Task: estimate the ML-r2SCAN with HSE06's shift result for a-Si-B-O-N (cation ratio Si:B = 55:45, N/(N+O) = 0.08) (remark: a learned potential made the glass; this method failed a lab check).
Answer: predicted Tauc gap energy ET 6.51 eV

Q: What does ML-r2SCAN with HSE06's shift give for a-BAlSiOx (B:Al:Si = 51:43:6) (remark: a learned potential made the glass; this method failed a lab check)?
A: The predicted Tauc gap energy ET is 6.88 eV.

Q: What does ML-r2SCAN with HSE06's shift give for a-YMgOx (Y:Mg = 52:48) (remark: a learned potential made the glass; this method failed a lab check)?
A: The predicted Tauc gap energy ET is 4.94 eV.

Task: estimate the ML-r2SCAN with HSE06's shift result for a-SiMgYBOx (Si:Mg:Y:B = 57:29:12:2) (remark: a learned potential made the glass; this method failed a lab check).
Answer: predicted Tauc gap energy ET 6.41 eV

Q: What does ML-r2SCAN with HSE06's shift give for a-Ga–Sb–Te (24 at.% Ga, 16 at.% Sb and 60 at.% Te) (remark: a learned potential made the glass; this method failed a lab check)?
A: The predicted Tauc gap energy ET is 0.84 eV.

Q: What does ML-r2SCAN with HSE06's shift give for a-La–Se (33 at.% La and 67 at.% Se) (remark: a learned potential made the glass; this method failed a lab check)?
A: The predicted Tauc gap energy ET is 2.27 eV.

Task: estimate the ML-r2SCAN with HSE06's shift result for amorphous In61Ga33W6 oxide (remark: a learned potential made the glass; this method failed a lab check).
Answer: predicted Tauc gap energy ET 2.78 eV

Task: estimate the ML-r2SCAN with HSE06's shift result for a-Al-Y-Hf-O-N (cation ratio Al:Y:Hf = 77:12:11, N/(N+O) = 0.44) (remark: a learned potential made the glass; this method failed a lab check).
Answer: predicted Tauc gap energy ET 4.17 eV

Q: What does ML-r2SCAN with HSE06's shift give for amorphous As11Se70Te19 (remark: a learned potential made the glass; this method failed a lab check)?
A: The predicted Tauc gap energy ET is 1.06 eV.

Q: What does ML-r2SCAN with HSE06's shift give for amorphous aluminum magnesium oxide (Mg/(Al+Mg) = 0.14) (remark: a learned potential made the glass; this method failed a lab check)?
A: The predicted Tauc gap energy ET is 5.32 eV.

Q: What does ML-r2SCAN with HSE06's shift give for amorphous Sb32Ge22Se46 (remark: a learned potential made the glass; this method failed a lab check)?
A: The predicted Tauc gap energy ET is 0.75 eV.

Task: estimate the ML-r2SCAN with HSE06's shift result for amorphous Hf78Al17Ti5 oxide (remark: a learned potential made the glass; this method failed a lab check).
Answer: predicted Tauc gap energy ET 4.56 eV